Estimated by a model fitted to DFT

compound, method, work per unit area to separate the interface into two free surfaces [J m-2]
SnO(001) covered by SnF4(001), estimated r²SCAN+rVV10, 0.39
Al4CO4(110) covered by SrAu2O4(110), estimated r²SCAN+rVV10, 1.97
Im-3m Na(110) on Cmcm YGe3(010), estimated r²SCAN+rVV10, 1.26
P63/mmc TaS2(0001) on I41md NbP(001), estimated r²SCAN+rVV10, 2.97
Fe3Al(110) covered by Co2B(211), estimated r²SCAN+rVV10, 4.47
Pt2Si(100) covered by CuSe2(101), estimated r²SCAN+rVV10, 1.18
CuS(0001) covered by NbIr(110), estimated r²SCAN+rVV10, 2.85
Ti4O5(101) covered by RhTe(10-11), estimated r²SCAN+rVV10, 3.31